Within ML-HSE06, CdGa2S4 [I-4] is found to have an estimated energy gap of 3.3 eV.